Formula & Space group & System & Functional & Surface energy [J m-2] \\
\hline
Fe3Cu2 & R-3m & (10-11) surface & ML-r²SCAN & 2.11 \\